Estimated by a model fitted to DFT

ML-estimated r2SCAN+rVV10 predicts that the Fd-3m PrPt2(100)/P2_13 PtAl(100) interface has a work of separation of 2.85 J/m². ML-estimated r2SCAN+rVV10 gives the P-62m TaN(10-10)/Pnma Co2Si(001) interface a work of separation of 3.87 J/m². ML-estimated r2SCAN+rVV10 gives Cmcm ScGe(010) on Pm-3m HoTl(110) a work of separation of 1.77 J/m². ML-estimated r2SCAN+rVV10 gives the Fm-3m Au(110)/Pnma Cd2GeAs4(001) interface (remark: this method failed a lab check: work of separation) a work of separation of 1.35 J/m². ML-estimated r2SCAN+rVV10 gives the Pmc2_1 AlGaN2(110) [wurtzite (10-10)]/Pmn2_1 Cu3PSe4(110) interface a work of separation of 0.85 J/m². ML-estimated r2SCAN+rVV10 gives Pbam Y4C5(100) on Pnma Pt3Ge2(001) a work of separation of 2.4 J/m². ML-estimated r2SCAN+rVV10 predicts that I-4 Ni3P(100) on Fm-3m SrS(100) (remark: this method failed a lab check: work of separation) has a work of separation of 1.38 J/m². ML-estimated r2SCAN+rVV10 predicts that Fm-3m Pd(111) on P42/mnm IrO2(100) has a work of separation of 2.25 J/m². ML-estimated r2SCAN+rVV10 predicts that the P3_221 SiO2(10-10)/Pnna SnWO4(010) interface has a work of separation of 1.8 J/m². ML-estimated r2SCAN+rVV10 gives the Fm-3m Ir2P(110)/R-3m CaGa2As2(11-20) interface (remark: this method failed a lab check: work of separation) a work of separation of 2.39 J/m². ML-estimated r2SCAN+rVV10 gives the Fm-3m Cu(111)/P-6m2 NbN(10-10) interface a work of separation of 2.21 J/m². ML-estimated r2SCAN+rVV10 predicts that the I4_1/amd WB(001)/Pbcn FeAl3Si2(100) interface has a work of separation of 2.99 J/m².